Machine-learning estimates, not calculations

Formula, Functional, Remark, Work of separation [J/m²]
P4/mmm Sr2Nb5O9(001) on Fd-3m ZnGa2O4(100), ML-predicted r2SCAN+rVV10, this method failed a lab check: work of separation, 2.32
β-Mg2Si(110)/orthorhombic Y3GaO6(110), ML-predicted r2SCAN+rVV10, -, 0.93
cubic FeNi3(111)/rhombohedral MgPdF6(0001), ML-predicted r2SCAN+rVV10, this method failed a lab check: work of separation, 2.67
Pm-3m ScPt(110) on P63/mmc Ru(0001), ML-predicted r2SCAN+rVV10, -, 3.74